Surrogate-model predictions

Crystal; Theory; Remark; Work of separation [J/m²]
cubic ZnS(110) covered by MnPt(110); ML-r2SCAN+rVV10; this method failed a lab check: work of separation; 1.24